Approximate values: calculated results with some random noise added.

Approximate HSE06 + SOC predicts the conduction band offset of GaAs0.4375Sb0.5625 with respect to AlAs0.4375Sb0.5625 for AlAs0.4375Sb0.5625/GaAs0.4375Sb0.5625 on InP(001) to be -0.6 eV.
Estimated conduction band offset of Al0.0625Ga0.9375Sb with respect to AlSb for the aluminum antimonide/Ga0.9375Al0.0625Sb heterojunction, coherently strained to (001)-oriented AlSb (approximate HSE06 + SOC): about -0.34 eV.
Q: What is the approximate HSE06 + SOC conduction band offset of Si0.875Sn0.125 with respect to Ge0.9375Sn0.0625 for the Sn0.0625Ge0.9375/Sn0.125Si0.875 heterojunction, coherently strained to (001)-oriented Ge? A: about -0.6 eV.
Within the approximate HSE06 + SOC approximation, the conduction band offset of AlAs0.125P0.6875Sb0.1875 with respect to GaAs for the gallium arsenide/AlAs0.125P0.6875Sb0.1875 heterojunction, coherently strained to (001)-oriented GaAs takes the value about -0.3 eV.
This section concerns the In0.875Ga0.125As0.75Sb0.25/Ga0.375Al0.625Sb heterojunction, coherently strained to (001)-oriented GaSb, whose conduction band offset of Al0.625Ga0.375Sb with respect to In0.875Ga0.125As0.75Sb0.25 in approximate HSE06 + SOC is about 1.23 eV.
For the Ga0.375Al0.625Sb/aluminum antimonide heterojunction, coherently strained to (001)-oriented AlSb, the conduction band offset of AlSb with respect to Al0.625Ga0.375Sb expected from approximate HSE06 + SOC is 0.14 eV.
